Estimates, from a fitted model

For each compound: ML-estimated ΔH_f [eV per atom]; ML-estimated volume per atom [Å³]; ML-estimated fusion temperature [K]; ML-estimated highest phonon frequency ω_max [THz]; ML-estimated bulk modulus [GPa]
Ta4Ge3: -0.38 16.49 2192 8.9 201
GeAu2: 0.00 17.47 815 5.6 121
Li1.2Ag2.8GeO4: -1.2 13.46 1022 24 74
LiSrN (Pnma): -0.60 17.19 1241 18 60
PCuS: -0.29 17.54 1102 15 82
MgCu2-type Pt2Ce: -1.1 19.30 2165 6.3 159
Cd3ClCsI6: -1.0 39.0 700 6.4 13.4
Zn2Sm3Na3Cs10Br26: -2.0 36.7 904 6.0 15.5
EuB4: -0.55 10.93 2533 33 142
V2Ru3O11: -1.6 11.27 1426 25 148
ErEuO3: -3.7 14.14 2480 18 150
MoCu5: 0.12 12.46 1277 8.1 164
Tm3SiBr3O5: -3.2 17.30 1644 29 75
InLa: -0.59 31.0 1456 3.5 48.7
CaKBr3: -2.3 33.2 916 6.4 18.5
YF2: -3.7 14.71 1478 12 85
Ag2Ge4O9: -1.6 11.98 1265 26 129
La0.784FeLu0.196O3: -2.8 12.07 1937 20 170
BeF5Ru: -2.5 12.56 791 26 20.6
Cu1.3Pd0.7 (Pm-3m): -0.12 12.85 1318 7.0 154
Cu6Ge4Te9: -0.13 26.3 827 7.0 52
KF2: -2.0 16.60 588 14 24.1
SnP2O3Br8: -1.1 28.3 427 31 10.7
Au3Er5 (I4/mcm, #140): -0.75 24.3 1605 4.7 81
O8Zr3: -3.2 11.78 1977 27 167
SiCu: -0.04 14.02 940 11 119
Ta2BaO6: -3.2 13.71 2168 27 133
Rb2TiF4: -3.2 18.24 1099 13 38.5
Cd2O6 (P2_1/c, #14): -0.54 12.84 853 31 72
Ca2Ni7: -0.16 14.34 1407 8.8 116
AlBTe: -0.29 19.78 1359 26 56
Nb5Ge9B4: -0.40 14.24 1678 17 171